Compound	Symmetry	Theory	Remark	Log moment slope with log volume
Na$_{2}$MnAs$_{2}$	Ibam, no. 72	ML-DFT-r2SCAN	-	0.42
CoRhTe$_{4}$	P2$_{1}$/c, no. 14	ML-DFT-r2SCAN	-	1.11
VFeRhMn	F$\bar{4}$3m, no. 216	ML-DFT-r2SCAN	-	1.12
HfTiMn$_{2}$Ir$_{2}$Al$_{2}$	P$\bar{4}$m2, no. 115	ML-DFT-r2SCAN	-	0.82
BaCuPd$_{2}$F$_{8}$	P$\bar{1}$, no. 2	ML-DFT-r2SCAN	-	0.05
Ca2CuO6Te	P-1	ML-DFT-r2SCAN	-	0.07
Nd$_{3}$MnTe$_{5}$	P6$_{3}$/mcm, no. 193	ML-r²SCAN+rVV10	4f moments left out	0.21
Ca2Ni5B4	C2/m	ML-DFT-r2SCAN	-	3.43
Sr$_{2}$WCuF$_{8}$	P$\bar{1}$, no. 2	ML-DFT-r2SCAN	-	0.02
YHf$_{2}$CoIN$_{4}$	R3m, no. 160	ML-DFT-r2SCAN	-	0.25
In$_{2}$FePd	I$\bar{4}$m2, no. 119	ML-DFT-r2SCAN	-	0.53
YHf$_{2}$Fe$_{8}$Pt	F$\bar{4}$3m, no. 216	ML-DFT-r2SCAN	-	0.92